Estimates for ideal, clean interfaces

Pm-3m ZrRh3(110) on Pnma LaCrO3(001) was studied in surrogate r²SCAN+rVV10 (remark: this method failed a lab check: work of separation), where its work of separation W_sep equals 2.5 J m-2.